a-HfO$_{2}$-ZrO$_{2}$-TiO$_{2}$ (molar ratio 70:21:9)
functional: ML-r2SCAN+rVV10
remark: a learned potential made the glass
Young's modulus: 146 GPa

La$_{0.5}$Bi$_{0.5}$InO$_{3}$/PbHfO$_{3}$, (001) orientation, at the in-plane lattice constant of Ba$_{0.5}$Sr$_{0.5}$Sn$_{0.25}$Ge$_{0.75}$O$_{3}$
functional: an ML model of a dielectric-dependent hybrid + SOC
remark: this method failed a lab check
conduction-band edge of PbHfO$_{3}$ above that of La$_{0.5}$Bi$_{0.5}$InO$_{3}$: -0.8 eV

BiBSe$_{3}$O$_{9}$ (P2$_{1}$/c, monoclinic), at a temperature of 300 K
functional: ML-r2SCAN meta-GGA
lattice contribution to thermal conductivity in the isotopically pure limit: 1.2 W m⁻¹ K⁻¹

LaScO$_{3}$/Ba$_{0.5}$Sr$_{0.5}$HfO$_{3}$, (001) orientation, at the in-plane lattice constant of SrSnO$_{3}$
functional: an ML model of a dielectric-dependent hybrid + SOC
remark: this method failed a lab check
conduction-band edge of Ba$_{0.5}$Sr$_{0.5}$HfO$_{3}$ above that of LaScO$_{3}$: -0.7 eV